Crystal; Symmetry; Theory; Refractive index n (λ → ∞)
Pd3InVY3O12; P21; ML-r2SCAN shifted to the HSE06 gap; 2.55
SnCu2RaSe8S5; I222; ML-r2SCAN+rVV10 shifted to the HSE06 gap; 2.75
K2PbC2O6; R-3m; ML-r2SCAN shifted to the HSE06 gap; 1.73
C15H8Br2O; Pmn21; ML-r2SCAN+rVV10 shifted to the HSE06 gap; 1.94
SnCa2Sr7Te24; Pm; ML-r2SCAN+rVV10 shifted to the HSE06 gap; 3.80
C8H6BaO5; Cmc21; ML-r2SCAN+rVV10 shifted to the HSE06 gap; 1.72
InF3; P2/m; ML-r2SCAN shifted to the HSE06 gap; 1.463
MgAuS2; Pbcn; ML-r2SCAN+rVV10 shifted to the HSE06 gap; 3.12
K4Si2S5; P-1; ML-r2SCAN shifted to the HSE06 gap; 1.95
C6H4N3Cl; P-1; ML-r2SCAN+rVV10 shifted to the HSE06 gap; 1.87
Np2UTl3Te6; C2/m; ML-r2SCAN+rVV10 shifted to the HSE06 gap; 3.16
Ba2(BO3)I; P-3m1; ML-r2SCAN shifted to the HSE06 gap; 1.80